Surrogate-model predictions

formula; theory; remark; interfacial work of separation [J m-2]
P4/mbm V3B2(110) on Pm-3n V3Ge(110); ML-r²SCAN+rVV10; -; 6.4
GaSe(0001) (P-6m2)/ZnS(111)B (F-43m) stack; ML-r²SCAN+rVV10; -; 0.3
Er(10-10) (P6₃/mmc)/Ho(10-11) (P6₃/mmc) stack; ML-r²SCAN+rVV10; -; 2.3
P-62m Pd2Ge(10-10) on C2/m Nb2Se(001); ML-r²SCAN+rVV10; -; 1.7
Cu₃Au(100) (Pm-3m)/MgO₂H₂(0001) (P-3m1) stack; ML-r²SCAN+rVV10; this method failed a lab check: work of separation; 0.5
Nb₅Si₃(100) (I4/mcm)/TmIn₃(100) (Pm-3m) stack; ML-r²SCAN+rVV10; -; 2.9
Ta₂N(11-2-1) (P-31m)/Bi₂Se₃(0001) (R-3m) stack; ML-r²SCAN+rVV10; this method failed a lab check: work of separation; 2.2
MgB₂(0001) (P6/mmm)/ThSe₂(001) (Pnma) stack; ML-r²SCAN+rVV10; this method failed a lab check: work of separation; 1.6
FeRh(100) (Pm-3m)/CdSnAs₂(100) (I-42d) stack; ML-r²SCAN+rVV10; this method failed a lab check: work of separation; 2
HoMg(100) (Pm-3m)/LaZn(100) (Pm-3m) stack; ML-r²SCAN+rVV10; -; 2.5
interface between Pd(111) and MoB(110); ML-r²SCAN+rVV10; this method has passed no lab check, and failed one on pairs that react; 4
PtSi(100) (Pnma)/Ac(100) (Fm-3m) stack; ML-r²SCAN+rVV10; -; 2.8
I4/mmm WSi2(001) on I4/mcm SrS2(001); ML-r²SCAN+rVV10; this method failed a lab check: work of separation; 2.4
RbBr(100) (Fm-3m)/NaH(100) (Fm-3m) stack; ML-r²SCAN+rVV10; -; 0.2
InSe(0001) (R3m)/SrZnO₂(001) (Pnma) stack; ML-r²SCAN+rVV10; -; 0.5
Ti₃AlC₂(0001) (P6₃/mmc)/NbAu₂(10-10) (P6/mmm) stack; ML-r²SCAN+rVV10; -; 4.1
YZn(110) (Pm-3m)/CuAl₂(110) (I4/mcm) stack; ML-r²SCAN+rVV10; -; 2.5
Sn(100) (I4₁/amd)/Ba₃As₂O₈(0001) (R-3m) stack; ML-r²SCAN+rVV10; this method failed a lab check: work of separation; 0.3
NiS(02-21) (R3m)/CaMg₂Sb₂(10-11) (P-3m1) stack; ML-r²SCAN+rVV10; this method failed a lab check: work of separation; 0.8
Ga(010) on Ga-ended Ti2GaC(0001) (211 MAX structure); ML-r²SCAN+rVV10; this method has passed no lab check, and failed one on pairs that react; 2.1
In(110) (I4/mmm)/Co₂B(110) (I4/mcm) stack; ML-r²SCAN+rVV10; -; 3.2
La(0001) (P6₃/mmc)/SmRh(110) (Pm-3m) stack; ML-r²SCAN+rVV10; -; 2.3
SrCu₂O₂(100) (I4₁/amd)/MgI₂(0001) (P-3m1) stack; ML-r²SCAN+rVV10; -; 0.4
PdGe(101) (Pnma)/Nb₂Se(001) (C2/m) stack; ML-r²SCAN+rVV10; -; 1.4
Cr₂AlC(0001) (P6₃/mmc)/Ti₃Al(0001) (P6₃/mmc) stack; ML-r²SCAN+rVV10; -; 5.5
SrTiN₂(001) (P4/nmm)/Xe(100) (Fm-3m) stack; ML-r²SCAN+rVV10; -; 0.2
Zn(0001) (P6₃/mmc)/TbHg(110) (Pm-3m) stack; ML-r²SCAN+rVV10; -; 1.8
CuZn(110) on ThO2(111) (fluorite structure); ML-r²SCAN+rVV10; this method failed a lab check: a work of adhesion's change between two substrates; 0.8
P63/mmc Ru(0001) on Pmmm KAuO2(001); ML-r²SCAN+rVV10; this method failed a lab check: work of separation; 0.5
LaFeO₃(100) (Pnma)/ZnAl₂O₄(110) (Fd-3m) stack; ML-r²SCAN+rVV10; -; 3.1
P-6m2 MoP(10-11) on Cmcm NaAlF4(010); ML-r²SCAN+rVV10; this method failed a lab check: work of separation; 0.3
P4/mmm NbRu(111) on P63/mmc LaSeF(10-14); ML-r²SCAN+rVV10; this method failed a lab check: work of separation; 1.9